Rough figures, taken from calculations and perturbed at random

compound  case  theory  remark  binding energy of the pair in charge state +7 [eV]
monoclinic HfO2  S_O-Ta_Hf pair  approximate HSE06  the host may rearrange around S_O–Ta_Hf(+7); S_O–Ta_Hf(+7) may not be converged; the host may rearrange around S_O(+6); S_O(+6) may not be converged; a level of S_O–Ta_Hf may be missing  -1.46